ML-r2SCAN meta-GGA gives Lu₈Te₃WO₄ in P3m1 a maximum plasma energy ħω_p of 2.06 eV.
ML-r2SCAN meta-GGA predicts that barium platinum oxide (BaPt₂O₄) in I4₁/a has a maximum plasma energy ħω_p of 2.02 eV.
ML-r2SCAN meta-GGA predicts that Y₃SiPd₂ in P4/mmm has a maximum plasma energy ħω_p of 4.60 eV.
ML-r2SCAN meta-GGA gives VNi₄Fe intermetallic in C2/m a maximum plasma energy ħω_p of 4.47 eV.
ML-r2SCAN meta-GGA gives ScHfRhZn intermetallic in P4mm a maximum plasma energy ħω_p of 4.34 eV.
ML-r2SCAN meta-GGA gives Ca₃Y₄Ni₃Ge₂Rh₃ in I4̄m2 a maximum plasma energy ħω_p of 2.87 eV.
ML-r2SCAN meta-GGA gives potassium nickel tin germanide (K₂Ni₄SnGe₃) in P4̄m2 a maximum plasma energy ħω_p of 4.96 eV.
ML-r2SCAN meta-GGA predicts that Tm₃Hf₂Mg₇In₉ intermetallic in P4mm has a maximum plasma energy ħω_p of 4.17 eV.